At the ML-r2SCAN meta-GGA level, Hf2Au/CdSe (000-1) shows a γ_int of -0.2 J/m2. According to ML-r2SCAN meta-GGA, Mo3Ru on amorphous Al2O3 with 4.5 O/nm² between them (remark: a learned potential made the glass; this method failed a lab check) has a Φm,eff of 4.6 eV. At the ML-r2SCAN+rVV10 level, a-Al–Hf–Ga–O (17.7 at.% Al, 11.3 at.% Hf, 8.7 at.% Ga and 62.3 at.% O) (remark: a learned potential made the glass) shows an energy of formation ΔEf of -3.1 eV per atom. According to ML-r2SCAN meta-GGA, AlPt4Sc2Ge (No. 38) has a modulus of rigidity (G) of 63 GPa. According to ML-HSE06+SOC, GaAs/In0.0625Al0.9375As0.9375Sb0.0625 on InAs0.8125P0.1875(001) (remark: this method failed a lab check) has a valence band offset (first layer relative to the second layer) of 0.5 eV. According to an ML model of a dielectric-dependent hybrid+SOC, the PbHf0.25Ti0.75O3/SrSnO3 heterojunction, coherently strained to (001)-oriented PrScO3 (remark: this method failed a lab check) has a valence band offset (first layer relative to the second layer) of 1.6 eV. According to ML-r2SCAN+rVV10, quasi-harmonic to first order, AlAuS2 (No. 156) has a mean linear thermal expansion coefficient at room temperature from r2SCAN of 7 10⁻⁶/K. At the ML-r2SCAN+rVV10 with HSE06 band edges level, a RbCl (100) [Fm-3m]/CsF (100) [Fm-3m] heterostructure shows a valence band offset (film relative to the substrate) of 0.6 eV.